Task: estimate the ML-r²SCAN result for a neutral vacancy on the Sr sublattice in Sr4Ir3Si20 (Cmc21, orthorhombic) (strontium chemical potential at its upper limit).
Answer: defect formation energy 3.27 eV

Q: What does ML-r²SCAN+rVV10 with HSE06 band edges give for a vacancy on the Sn sublattice in SnAgScS3 (C2/c, monoclinic) (at the allowed chemical potentials that minimize its formation energy) (remark: further charges may be stable)?
A: The formation energy with the Fermi level at midgap is 0.08 eV.

Q: What does ML-r²SCAN+U give for Co2InAlO6 (C2, monoclinic)?
A: The electron band mass is 1.99 mₑ.

Task: estimate the ML-HSE06 result for the (011) surface of LiFeF3 (Cmcm) (from the bulk band edges).
Answer: VBM depth below vacuum 5.98 eV

Q: What does ML-r²SCAN+rVV10 give for Ac2TeS2 (P-3m1) (temperature: 300)?
A: The r2SCAN-BTE orientationally averaged lattice thermal conductivity at 300 K in the isotopically pure limit is 4.1 W/m·K.

Q: What does ML-r²SCAN give for LuSc7O4 (R3m, rhombohedral)?
A: The estimated electronic band gap is 0.00 eV.

Task: estimate the ML-HSE06 result for the (100) surface of ZnIrSbS2 (Pca21) (from the bulk band edges).
Answer: VBM depth below vacuum 5.65 eV

Q: What does ML-r²SCAN give for K3LiWO5 (P-1)?
A: The electron band mass is 5.7 mₑ.

Task: estimate the ML-HSE06 result for H at the O position in calcium peroxide (CaO2) (C2/c, monoclinic) (remark: further charges may be stable).
Answer: (0/1-) thermodynamic transition level above the valence band edge 1.89 eV

Q: What does ML-r²SCAN give for a-Si0.39Ba0.37Y0.14B0.1Ox (remark: a learned potential made the glass)?
A: The zero-frequency dielectric constant is 10.7.

Task: estimate the ML-r²SCAN result for a neutral O vacancy in ZrO (P-62m) (O-rich).
Answer: defect formation energy 5.99 eV

Q: What does ML-r²SCAN+rVV10 with HSE06 band edges give for the NbN(100)/ML α-In2Se3 (tetrahedral In down) contact (remark: this method failed a lab check)?
A: The n-type Schottky barrier height is 0.00 eV.

Q: What does ML-r²SCAN give for a dilute Zr solute in gallium (Ga) (I41/amd, tetragonal)?
A: The enthalpy of dissolution of the solute from its elemental form is -1.09 eV.

Task: estimate the ML-r²SCAN result for Os dissolved in W at 700 K.
Answer: free energy of grain boundary segregation -1.22 eV

Task: estimate the ML-r²SCAN+rVV10 result for C14H12Pa2O4 (P-1).
Answer: hole effective mass 6.3 mₑ

Q: What does ML-r²SCAN+rVV10 give for AcAt3 (P63/m, hexagonal)?
A: The electron band mass is 0.54 mₑ.